Task: estimate the ML-r2SCAN meta-GGA result for the (011) surface of orthorhombic Pb6Sb2O13 [Imm2, no. 44].
Answer: surface energy 0.7 J/m^2